Estimates for ideal, clean interfaces

fcc Cu(111)/tetragonal MgH2(100) / ML-predicted r2SCAN+rVV10 (remark: this method failed a lab check: work of separation) / work of separation: 1.67 J/m²
P6/mmm TaB2(10-11) on Immm Nb3B4(001) / ML-predicted r2SCAN+rVV10 / work of separation: 3.9 J/m²
I4/mmm Pt2Si(101) on P63/mcm Ti5Si3(10-11) / ML-predicted r2SCAN+rVV10 / work of separation: 3.66 J/m²
P4/mbm Nb3Si2(110) on P-3m1 PtS2(0001) / ML-predicted r2SCAN+rVV10 (remark: this method failed a lab check: work of separation) / work of separation: 2.45 J/m²
anti-ThCr2Si2-type Gd2BiO2(001)/cubic Ti2C(100) / ML-predicted r2SCAN+rVV10 / work of separation: 2.43 J/m²
cubic TmAu(111)/cubic BaF2(111) / ML-predicted r2SCAN+rVV10 (remark: this method failed a lab check: work of separation) / work of separation: 0.93 J/m²
Fm-3m Cu(111) on Pm-3n Nb3Ge(111) / ML-predicted r2SCAN+rVV10 / work of separation: 3.43 J/m²
MoSi-terminated Mo3Si(001) covered by Sc(0001) / ML-predicted r2SCAN+rVV10 (remark: this method has passed no lab check, and failed one on pairs that react) / work of separation: 3.59 J/m²